Wherever a method is named below, the value is a machine-learned estimate of what it would give, not a calculation or measurement. Some random noise has been added.

In the case of the nearest-neighbour pair of a single F interstitial and the Sc_i defect in anatase TiO2, the pair dissociation energy (energy needed to split the neutral pair into isolated neutral defects) from estimated HSE06 is about 3.4 eV.
The estimated HSE06 value of the neutral-pair binding energy (positive when the pair is more stable than its separate neutral parts) for a single Au atom replacing In and a single N atom replacing O on neighbouring sites in InGaZnO4 is 0.8 eV.
Note that the estimated HSE06 neutral-pair binding energy for the Zn-on-B substitution and one Ta atom in an interstitial position side by side in BAs (F-43m) is 2.1 eV.
Within the estimated HSE06 approximation, the defect-pair binding energy (all species neutral, positive for attraction) for the nearest-neighbour configuration of a single P atom replacing O and the O_i defect in θ-Al2O3 takes the value about 2.6 eV.
The estimated HSE06 prediction for the pair stabilization energy (energy saved by combining two neutral defects into a neutral complex) of the 1NN complex of Ti substituting for Si with one Cu atom in an interstitial position in SiC (F-43m) is 0.9 eV.
With estimated HSE06, the neutral binding energy (referenced to the two isolated neutral defects, positive if pairing is favoured) for the N interstitial as a nearest neighbour of a single Bi atom replacing Sn in SnO2 (P42/mnm) is 1.71 eV.
[estimated HSE06] The pair binding energy (energy of the isolated neutral defects minus that of the neutral pair) for interstitial Zn and one Ag atom in an interstitial position side by side in cuprite Cu2O is 2.0 eV.
Modelling the first-neighbour pair formed by an extra Cu atom between lattice sites and an extra Zn atom between lattice sites in BN (P63/mmc) with estimated HSE06, one finds that the neutral-pair binding energy (positive when the pair is more stable than its separate neutral parts) is 2.1 eV.
This section concerns one Ag atom adsorbed on the sheet taken up by the W monovacancy in monolayer WSe2, whose binding energy (separated minus paired, all defects neutral) in estimated HSE06 is 2.6 eV.
Q: What is the estimated HSE06 association energy (energy released on pairing, with all species neutral) for a defect pair in GaSb with a vacancy on the Sb sublattice next to a single Mn atom replacing Ga? A: about 0.76 eV.
Estimated HSE06 pair dissociation energy (energy needed to split the neutral pair into isolated neutral defects) for the nearest-neighbour pair of O on the Te sublattice and the N_Te substitutional defect in CdTe (F-43m): about 0.39 eV.
For reference, the estimated HSE06 binding energy (cost of moving the two defects far apart, all species neutral) for substitutional Bi on the N site and O occupying one N site in adjacent positions in the β-Si3N4 lattice is -0.5 eV.
The estimated HSE06 pair binding energy for SiC (P63mc) with a single Cu interstitial sitting right next to a single Sr atom replacing Si (remark: all defects neutral) is 3.03 eV.
Density functional theory with estimated HSE06 puts the association energy (energy released on pairing, with all species neutral) for a single C interstitial paired with N at an interstitial site at nearest-neighbour distance in La2O3 at 2.9 eV.
If you need the binding energy (energy released when two neutral defects form a neutral pair) for interstitial Zr immediately neighbouring substitutional S on the O site in wurtzite ZnO, estimated HSE06 gives about -0.4 eV.
